Crystal & Space group & Functional & Result \\
\hline
RbLuO₂(201) surface & P4₂/nmc, tetragonal & ML-r2SCAN+rVV10 & IP 3.4 eV \\
rock-salt potassium fluoride (100) deposited on tetragonal zinc cyanamide (100) & - & ML-r2SCAN+rVV10 with HSE06 band edges & valence band offset ΔEv (positive if lower in ZnCN₂) -2.2 eV \\
K2Ba3Rh9P7 & P-6 & ML-r2SCAN+rVV10 & formation energy per atom -0.9 eV/atom \\
KSr₆Ga₂Te₈W₆ & Pmn2₁, orthorhombic & ML-r2SCAN & predicted bandgap energy 0.0 eV \\